Estimated by a model fitted to DFT

diamond-cubic Ge (Fd-3m), substitutional Sb on the Ge site and the Li_i defect on neighbouring sites by estimated HSE06 -> binding energy (positive if they attract) (Sb_Ge(+1) + Li_i(+1) + 2 e⁻ → Sb_Ge–Li_i(0)) -0.08 eV
β-Si3N4, Br_N-O_N pair by ML-estimated HSE06 -> complex binding energy with E_F at the valence band's top -0.98 eV